Machine-learning estimates, not calculations

Formula, Space group, System, Functional, Binding energy (Fermi level at mid-gap) [eV]
2H-MoS2, P63/mmc, "extra, interstitial H atom beside a Cl_i interstitial", estimated HSE06, 0.91